Surrogate-model predictions

hexagonal Co(0001)/rhombohedral KLuS2(10-11)
functional: surrogate r2SCAN+rVV10
remark: this method failed a lab check: work of separation
work of separation W_sep: 1.04 J m⁻²

C40 TaGe2(0001)/orthorhombic NiSi(001)
functional: surrogate r2SCAN+rVV10
work of separation W_sep: 2.74 J m⁻²

A15 Nb3Au(100)/fcc Au(100)
functional: surrogate r2SCAN+rVV10
work of separation W_sep: 3.7 J m⁻²

hexagonal Zr5Al3C(10-10)/tetragonal BaMoO4(001)
functional: surrogate r2SCAN+rVV10
remark: this method failed a lab check: work of separation
work of separation W_sep: 1.06 J m⁻²

α-Pt2Si(100)/cubic LaRu2(100)
functional: surrogate r2SCAN+rVV10
work of separation W_sep: 3.18 J m⁻²

P6422 TaSi2(10-11) on Im-3m Mo(100)
functional: surrogate r2SCAN+rVV10
work of separation W_sep: 4.94 J m⁻²

cubic K2SnCl6(100)/hexagonal CdS(11-20)
functional: surrogate r2SCAN+rVV10
work of separation W_sep: 0.32 J m⁻²

monoclinic Ta6S(001)/tetragonal Mo5Ge3(101)
functional: surrogate r2SCAN+rVV10
work of separation W_sep: 4.96 J m⁻²

P63/mmc NiAs(10-10) on P42/nmc ZrO2(001)
functional: surrogate r2SCAN+rVV10
remark: this method failed a lab check: work of separation
work of separation W_sep: 0.37 J m⁻²

Cmc21 Ge2ON2(100) on R-3m LiCoO2(0001)
functional: surrogate r2SCAN+rVV10
work of separation W_sep: 1.68 J m⁻²

orthorhombic Fe3Al2Si4(001)/Heusler Co2FeSi(111)
functional: surrogate r2SCAN+rVV10
work of separation W_sep: 4.91 J m⁻²

I4/mmm Hf3Te2(001) on F-43m BAs(110)
functional: surrogate r2SCAN+rVV10
remark: this method failed a lab check: work of separation
work of separation W_sep: 0.34 J m⁻²